Rough figures, taken from calculations and perturbed at random

β-Ga2O3 (space group C2/m), F on O's site next to a vacancy of O by approximate HSE06 => binding energy for neutral defects (positive means attraction) 0.67 eV
wurtzite AlN (space group P6_3mc, No. 186), Ti–Ge defect pair (Ti_Al–Ge_Al) by approximate HSE06 => binding energy for neutral defects (positive means attraction) 0.56 eV